## Ni2OTe in Pmma, no. 51, neutral nickel vacancy, Ni-rich
ML-r2SCAN meta-GGA results
formation enthalpy: 0.29 eV

## OSe2Y2 in P21/c, no. 14, neutral selenium vacancy, Se-rich
ML-r2SCAN meta-GGA results
formation enthalpy: 4.49 eV

## Mn5Nb3Si7Ta4Zn in Fm-3, no. 202, neutral manganese vacancy, Mn-rich
ML-r2SCAN meta-GGA results
formation enthalpy: 1.24 eV

## AlIn4Rh in F-43m, no. 216, neutral aluminum vacancy, Al-rich
ML-r2SCAN meta-GGA results
formation enthalpy: 0.44 eV